The numbers that follow are not calculations or measurements: all are machine-learned estimates of what the specified method would give. Some random noise has been added.

The surrogate HSE06 prediction for the pairwise binding energy of the 1NN complex of C at a site normally held by La with the Al_i defect in La2O3 (P-3m1) (remark: all defects neutral) is 3.3 eV.
Estimated pair binding strength (energy by which the neutral pair lies below its separate neutral constituents) for Hf at an interstitial site with Bi substituting for O as its nearest neighbour in MgO (Fm-3m) (surrogate HSE06): 6.3 eV.
For the binding energy (separated minus paired, all defects neutral) for one Al atom in place of a host Ga atom and an extra Cl atom between lattice sites side by side in zinc-blende GaSb, the surrogate HSE06 value is about 0.41 eV.
If you need the binding energy (cost of moving the two defects far apart, all species neutral) for one Cr atom in an interstitial position with W at an interstitial site as its nearest neighbour in In0.5Ga0.5As, with In and Ga in alternate (001) planes (the real alloy is mostly random), surrogate HSE06 gives 2.6 eV.
For a complex of S occupying one O site and the S_O substitutional defect at nearest-neighbour separation in Cu2O (Pn-3m), the binding energy (separated minus paired, all defects neutral) at the surrogate HSE06 level of theory is -0.3 eV.
With the surrogate HSE06 functional, the pair binding energy (energy of the isolated neutral defects minus that of the neutral pair) for a defect pair in wurtzite BeO with the Hf interstitial next to Se on the O sublattice works out to about 0.8 eV.
With the surrogate HSE06 functional, the defect-pair binding energy for the Cl_i defect and one Te atom in place of a host S atom on neighbouring sites in ZnS (F-43m) (remark: all defects neutral) works out to about 0.3 eV.
Evaluating the pair dissociation energy (energy needed to split the neutral pair into isolated neutral defects) for bulk hexagonal BN containing F at a site normally held by N and a vacant B site as nearest neighbours with surrogate HSE06 gives 8.9 eV.
The value we adopt for the surrogate HSE06 pair binding energy (energy of the isolated neutral defects minus that of the neutral pair) of an extra Mo atom between lattice sites with the Nb-on-Sc substitution as its nearest neighbour in Sc2O3 is 0.8 eV.
